Approximate values: calculated results with some random noise added.

The vacancy formation energy for diffusion of Ni-site Zn via Ni vacancies in fcc Ni, according to approximate r2SCAN meta-GGA, is about 1.8 eV.
Using approximate r2SCAN meta-GGA, we find that the lowest energy found relative to the nearest pair (charge +2, 3.23 Å apart) for the Cl–Al complex (ClO–AlZn) in wurtzite ZnO is -0.39 eV.
For the Hg0.5625Cd0.4375S0.125Se0.875–CdSe heterointerface on ZnTe(001), approximate HSE06+SOC gives the hole barrier from the first layer into the second as 0.3 eV.
The predicted conduction offset (film less substrate) for the tetragonal TlSe (100)/rhombohedral InSe (0001) heterojunction, using approximate r2SCAN+rVV10 with HSE06 band edges, is -0.89 eV.
According to approximate HSE06 hybrid DFT, the metastable transition level above valence band (-4/-5) for the O–C complex (O_i–C_Al) in α-Al2O3 (remark: some electrons of C_Al–O_i(-5) may be the host's own; C_Al–O_i(-5) may not be converged) equals 7.56 eV.
Our approximate HSE06+SOC estimate of the hole barrier from the first layer into the second for In0.125Al0.1875Ga0.6875N/Al0.125Ga0.875N on GaN(0001) (remark: this method failed a lab check: barrier for holes) is 0.17 eV.
For O in place of As at the interface of Al0.5Ga0.5As on GaAs(001) (1.56×10¹⁴ per cm²), the segregation energy (from the interior of GaAs) expected from approximate HSE06 hybrid DFT is -1.1 eV.
The energy relative to the main interface site (in place of Si, in the second atomic layer of Si0.5Ge0.5) obtained with approximate r2SCAN meta-GGA for substitutional C on Ge or Si sites at the Si0.5Ge0.5/Ge(001) interface (1.55×10¹⁴/cm²) (remark: the alloy is an ordered stand-in) is -0.02 eV.
The entry for As in place of Ge or Si at the interface of Si0.5Ge0.5 on Si(001) (0.84×10¹⁴ per cm²) (remark: the alloy is an ordered stand-in) records the approximate r2SCAN meta-GGA segregation energy (from the interior of Si0.5Ge0.5) as about -0.06 eV.
Our approximate LDA (Quantum ESPRESSO, on a learned potential's structure, mesh ang: 32) estimate of the segregation energy per defect for the Mo Σ7(123) GB with S substituting for Mo at the compressed site (2× supercell) is about -2.08 eV.
